amorphous B33Y32W18Zr17 oxide by ML-r²SCAN+rVV10 (remark: a learned potential made the glass) → formation energy relative to the pure elements -3.07 eV/atom
amorphous In62Ge20Sn11Si7 oxide by ML-r²SCAN+rVV10 (remark: a learned potential made the glass) → formation energy relative to the pure elements -1.86 eV/atom
a-Si0.66Hf0.34O1.063N0.624 by ML-r²SCAN+rVV10 (remark: a learned potential made the glass) → formation energy relative to the pure elements -2.41 eV/atom
a-GeO1.769N0.154 by ML-r²SCAN+rVV10 (remark: a learned potential made the glass) → formation energy relative to the pure elements -1.58 eV/atom
amorphous Si34Hf34Ta32 oxide by ML-r²SCAN+rVV10 (remark: a learned potential made the glass) → formation energy relative to the pure elements -3.19 eV/atom
a-Ge4Sb64Te19S13 by ML-r²SCAN+rVV10 (remark: a learned potential made the glass) → formation energy relative to the pure elements 0.03 eV/atom
amorphous 84.4ZrO2·12.7Ga2O3·2.9Ta2O5 by ML-r²SCAN+rVV10 (remark: a learned potential made the glass) → formation energy relative to the pure elements -3.32 eV/atom
a-La0.55Al0.45O0.782N0.479 by ML-r²SCAN+rVV10 (remark: a learned potential made the glass) → formation energy relative to the pure elements -2.67 eV/atom
Fe84Nb6B10 amorphous alloy by ML-r2SCAN (remark: a learned potential made the glass) → formation energy relative to the pure elements 0.10 eV/atom
amorphous Mg54Ga46 oxynitride with 55% N by ML-r²SCAN+rVV10 (remark: a learned potential made the glass) → formation energy relative to the pure elements -1.49 eV/atom
a-Si0.74Ca0.26O0.46N0.854 by ML-r²SCAN+rVV10 (remark: a learned potential made the glass) → formation energy relative to the pure elements -1.85 eV/atom
a-Ta19Si35H46 (2.651 g/cm3) by ML-r²SCAN+rVV10 (remark: a learned potential made the glass) → formation energy relative to the pure elements 0.16 eV/atom
amorphous Si95Ni5 oxynitride with 65% N by ML-r²SCAN+rVV10 (remark: a learned potential made the glass) → formation energy relative to the pure elements -1.61 eV/atom
a-Zr39Si47O7H7 (1.880 g/cm3) by ML-r²SCAN+rVV10 (remark: a learned potential made the glass) → formation energy relative to the pure elements -0.69 eV/atom
amorphous 54.1SiO2·35.4MgO·10.5Al2O3 by ML-r²SCAN+rVV10 (remark: a learned potential made the glass) → formation energy relative to the pure elements -3.02 eV/atom
amorphous Hf72N28 at 2.391 g/cm³ by ML-r²SCAN+rVV10 (remark: a learned potential made the glass) → formation energy relative to the pure elements -0.88 eV/atom
amorphous Mg86Fe14 oxide by ML-r²SCAN+rVV10 (remark: a learned potential made the glass) → formation energy relative to the pure elements -2.71 eV/atom
amorphous Y59Te26Fe15 by ML-r2SCAN (remark: a learned potential made the glass) → formation energy relative to the pure elements -0.59 eV/atom
a-Mo67Al28N5 by ML-r2SCAN (remark: a learned potential made the glass) → formation energy relative to the pure elements 0.04 eV/atom
a-Ca0.72B0.28O0.829N0.207 by ML-r²SCAN+rVV10 (remark: a learned potential made the glass) → formation energy relative to the pure elements -2.67 eV/atom
amorphous Ga17Si22Ge7Se54 by ML-r²SCAN+rVV10 (remark: a learned potential made the glass) → formation energy relative to the pure elements -0.34 eV/atom
amorphous 66WO3·34SiO2 by ML-r²SCAN+rVV10 (remark: a learned potential made the glass) → formation energy relative to the pure elements -2.41 eV/atom
a-Ge65Te35 by ML-r²SCAN+rVV10 (remark: a learned potential made the glass) → formation energy relative to the pure elements 0.12 eV/atom
amorphous 71.8SnO2·17.9Nb2O5·10.3Ga2O3 by ML-r²SCAN+rVV10 (remark: a learned potential made the glass) → formation energy relative to the pure elements -2.11 eV/atom